Properties predicted by machine learning for materials that may not exist (not simulated directly):

a-As₀.₀₂Sb₀.₁₄Te₀.₈₄ | ML-r2SCAN with HSE06's shift (remark: a learned potential made the glass; this method failed a lab check) | estimated Tauc gap 0.5 eV
Al₈Sn₅Hg₆Ge₁₅Pb [P-31c, trigonal] | ML-HSE06 hybrid DFT | estimated band gap 0.3 eV
InₓAl₁₋ₓSb (x = 0.25)–InAs₁₋ₓSbₓ (x = 0.25) heterointerface, pseudomorphic on AlSb(001) | ML-HSE06 + spin-orbit coupling (remark: this method failed a lab check) | hole barrier from the first layer into the second 0.1 eV
amorphous Ga65Ni30W5 oxynitride with 50% N | ML-r2SCAN+rVV10 (remark: a learned potential made the glass) | density 5.6 g/cm³
CsGa₂CuTcCl₈ [P-31m, trigonal] | ML-r2SCAN+rVV10 | mean electron effective mass 11 m_e
CuAlGeS₄ [I-4, tetragonal], N substitutional on S (N_S) | ML-HSE06 hybrid DFT (remark: further charges may be stable) | transition level above valence band (0/-1) 1.1 eV
KCrP₂Se₃S₄ [C2, monoclinic] | ML-r2SCAN meta-GGA | electronic permittivity by r2SCAN 5.5
Sb₃Sc/zirconia gate stack | ML-r2SCAN meta-GGA (remark: a learned potential made the glass; this method failed a lab check) | effective work function 3.9 eV
Zr₄WC₅ [R-3m, rhombohedral] | ML-r2SCAN+rVV10 | shear modulus 195 GPa
ordered ZnSe₀.₅S₀.₅ [P3m1, trigonal], Li substitutional on Zn (Li_Zn) | ML-r2SCAN with HSE06 band edges (remark: further charges may be stable) | transition level above valence band (0/-1) 0.1 eV
Rb8Sr6Lu6SnTe7O42 [R-3] | ML-r2SCANh | formation energy -2.4 eV/atom
Zn₄Ni₃Si₃O₁₃ [P-43n, cubic] | ML-r2SCAN, quasi-harmonic to first order | mean linear thermal expansion at 300 K by r2SCAN 3 10⁻⁶/K
ZrV₂O₆ [Cm, monoclinic] | ML-DFT (PBEsol) | bulk modulus 174 GPa
R-3m Bi2Te2Se(0001) on F-43m GaAs(111)A, fit 3 | ML-r2SCAN+rVV10 (remark: this method failed a lab check) | work of separation 0.4 J/m²
(321) Fe₃Pt surface [Pm-3n, cubic] | ML-r2SCAN+rVV10 | work function 4.3 eV
(101) β-CeIr₂Si₂ surface | ML-r2SCAN meta-GGA | surface energy 1.8 J/m2
diamond(110)–Pd₂Ga interface | ML-r2SCAN with HSE06 band edges (remark: this method failed a lab check) | electron barrier 4.1 eV
monolayer Bi2Se3 on TaS2 | ML-r2SCAN+rVV10 with HSE06 band edges (remark: this method failed a lab check) | electron barrier 0.5 eV
ScCuPtS3 [P212121], Pb on Sc's site, in the growth that favours it most | ML-r2SCAN with HSE06 band edges (remark: further charges may be stable) | formation energy with Fermi level in mid gap 0.5 eV
amorphous Ge33Sb36Te31 | ML-r2SCAN with HSE06's shift (remark: a learned potential made the glass; this method failed a lab check) | estimated Tauc gap 0.3 eV
Li₃YCo₂Zr₂N₆ [Cm, monoclinic] | ML-r2SCAN meta-GGA | shear modulus 96 GPa
(110) Mg₂CdSeS₂ surface [Cmc2₁, orthorhombic] | ML-RPBE | adsorption energy of O by RPBE 1.5 eV
a-Al₀.₅₂B₀.₁₇Si₀.₁₈Ca₀.₁₃O₁.₅₂₅ | ML-r2SCAN+rVV10 (remark: a learned potential made the glass) | density 2.7 g/cm³
bastnaesite lanthanum carbonate fluoride | ML-HSE06 hybrid DFT | electronic permittivity 3.0
LiCaBi₂ [P4/nmm, tetragonal], neutral vacant Ca site (Vac_Ca), Ca-rich limit | ML-r2SCANh | formation energy 3.4 eV
beryllium oxide (0001)A [P6₃mc]/cuprous oxide (111) [Pn-3m] | ML-r2SCAN+rVV10 (remark: this method failed a lab check) | work of separation 1.7 J/m²
Sc6IO12 [R-3] | ML-r2SCAN meta-GGA | plasma frequency 0.9 eV
CuRh₂Pt [P4/mmm, tetragonal] | ML-r2SCAN meta-GGA | estimated band gap 0.0 eV
Co(0001) on Pb-ended PbTiO3(100) (tetragonal perovskite structure) | ML-r2SCAN+rVV10 with HSE06 band edges | electron barrier 1.1 eV
Na₅Sr₃Sn₂P₅ [Cmc2₁, orthorhombic] | ML-r2SCAN meta-GGA | static dielectric constant 16
amorphous Al39B39Si14Cu8 oxynitride with 6% N | ML-r2SCAN meta-GGA (remark: a learned potential made the glass) | static dielectric constant 5.9
Sr₃Zn/hafnium oxide gate stack | ML-r2SCAN meta-GGA (remark: a learned potential made the glass) | unrelaxed work of separation 2.5 J/m²